Machine-learning estimates, not calculations

ML-r2SCAN gives Nb on Si moving with a neighbouring V_Si [-2] in 4H-SiC a hopping barrier for long-range diffusion of 3.41 eV.